# Machine-learning estimates (not simulated directly)

Compound  Space group  Case  Theory  Remark  Result
SrNiC  Cmce  (110) surface  ML-RPBE  -  adsorption energy of C by RPBE 2.61 eV
1L-PtTe<sub>2</sub>/Mg(0001)  -  -  ML-r²SCAN+rVV10 with HSE06 band edges  this method failed a lab check  electron barrier 0.85 eV
GdSbO<sub>4</sub>  C2/c  -  ML-r²SCAN  -  electronic permittivity by r2SCAN 4.16
Ru(0001) on top of cubic CdS(100)  -  -  ML-r²SCAN+rVV10  this method failed a lab check  work of separation 2.48 J/m²
AgGaTe<sub>2</sub>(101) on top of LaZn<sub>5</sub>(10-10)  -  -  ML-r²SCAN+rVV10  this method failed a lab check  work of separation 1.60 J/m²
HgTiTeO<sub>6</sub>  P-31c  -  ML-r²SCAN  -  electron effective mass 0.42 m_e
amorphous Zr<sub>0.61</sub>Mg<sub>0.39</sub>O<sub>0.5</sub>N<sub>0.74</sub>  -  -  ML-r²SCAN  a learned potential made the glass  static dielectric constant 23.4
monolayer SnS on TiN(110)  -  -  ML-r²SCAN+rVV10 with HSE06 band edges  this method failed a lab check  electron barrier 1.05 eV
6H-Ba<sub>3</sub>Cr<sub>2</sub>WO<sub>9</sub>  P6<sub>3</sub>/mmc  -  ML-r²SCAN+U  without LO-TO splitting  highest zone-center phonon 819 cm-1
BaRh<sub>2</sub>In<sub>5</sub>  Immm  V<sub>Rh</sub><sup>0</sup>, rhodium-rich environment  ML-r²SCAN  -  formation energy 1.13 eV
1L-MoSSe (Se side down)/VN(100)  -  -  ML-r²SCAN+rVV10 with HSE06 band edges  this method failed a lab check  electron barrier 0.45 eV
CuMgTaO<sub>4</sub>  Cmcm  Fe<sub>Mg</sub>  ML-HSE06  further charges may be stable  transition level above valence band (+1/0) 0.77 eV
AgMg(110) bonded to Sr-terminated SrHfO<sub>3</sub>(101)  -  -  ML-r²SCAN+rVV10  this method failed a lab check  work of separation 0.95 J/m²
ω-Hf  -  isolated W impurity  ML-r²SCAN  -  heat of solution from its element 1.28 eV
CrIrF<sub>6</sub>  R-3  -  ML-HSE06  -  electronic permittivity 3.11
Sr<sub>13</sub>MnInSb<sub>9</sub>As<sub>2</sub>  Iba2  -  ML-HSEsol  without LO-TO splitting  highest zone-center phonon 212 cm-1
Tb<sub>3</sub>YIn<sub>6</sub>Ru<sub>10</sub>Rh<sub>2</sub>  R3  -  ML-r²SCAN  -  plasma frequency 2.48 eV
Ba<sub>2</sub>CaN<sub>2</sub>  I4/mmm  -  ML-r²SCAN  -  shear modulus 19.4 GPa
Sr<sub>2</sub>NI(0001) on Cu<sub>2</sub>ZnSnS<sub>4</sub>(100)  -  -  ML-r²SCAN+rVV10 with HSE06 band edges  -  valence offset (film less substrate) 0.07 eV
melt-quenched amorphous Si–Ta–Ti–O–N (26.4 at.% Si, 4.7 at.% Ta, 2.3 at.% Ti, 61.2 at.% O and 5.3 at.% N)  -  -  ML-r²SCAN  a learned potential made the glass  formation energy -2.75 eV/atom
amorphous SiO2/HfO2 with an oxide layer of 50% Mo and 50% Cs  -  -  ML-r²SCAN  a learned potential made the glass; this method failed a lab check; the HfO2 is largely crystalline  threshold shift -1.289 V
Si(001)–Fe<sub>3</sub>Si interface, with segregated S  -  -  ML-r²SCAN with HSE06 band edges  this method failed a lab check  electron barrier 0.48 eV
AgMgBeAlSe<sub>4</sub>  I-4  -  ML-HSE06  -  estimated band gap 3.09 eV
Ta<sub>3</sub>Fe<sub>3</sub>Si  Fd-3m  -  ML-r²SCAN  -  estimated band gap 0.00 eV
NdCuTe2  P21/c  -  ML-r²SCAN  4f levels left out  estimated band gap 0.69 eV
AgGaSe<sub>2</sub>  I-42d  interstitial Ag (Ag<sub>i</sub>) diffusion, ion charge: 1, path: the easiest  ML-HSE06 on a learned potential's paths  -  migration barrier 0.04 eV
Cs<sub>2</sub>SrMgI<sub>6</sub>(010) surface  P2<sub>1</sub>/c  -  ML-r²SCAN+rVV10  -  ionization potential 6.26 eV
Ag<sub>0.5</sub>Na<sub>0.5</sub>TaO<sub>3</sub>–NaNb<sub>0.25</sub>Ta<sub>0.75</sub>O<sub>3</sub> heterointerface, (001) orientation, at the in-plane lattice constant of LaGaO<sub>3</sub>  -  -  an ML model of a dielectric-dependent hybrid with spin–orbit coupling  this method failed a lab check  hole barrier from the first layer into the second 0.80 eV
amorphous HfO<sub>2</sub> covered by Mn<sub>3</sub>Ni  -  -  ML-r²SCAN  a learned potential made the glass  unrelaxed work of separation 2.52 J/m²
K<sub>2</sub>NaRhH<sub>6</sub>  P-3m1  temperature: 300 K  ML-r²SCAN  -  isotopically pure lattice thermal conductivity 3.7 W/(m K)
In2SiSe  I4/mmm  (001) surface, from the bulk band edges  ML-r²SCAN+rVV10  -  ionization potential 4.69 eV
Si(001)–ScNi interface, with segregated B  -  -  ML-r²SCAN with HSE06 band edges  this method failed a lab check  electron barrier 0.23 eV